Machine-learning estimates, not calculations

According to estimated HSE06, K on Si's site next to Zn on Si's site in α-quartz SiO2 (P3221) has a complex binding energy for total charge 0 of 3.21 eV.